SnRb2Te3 [C2/m] by ML-r2SCAN+rVV10 and HSE06 -> optical permittivity ε_opt 4.9
BaCa2(PO4)2 [R-3] by ML-r2SCAN and r2SCAN+rVV10 -> optical permittivity ε_opt 3.0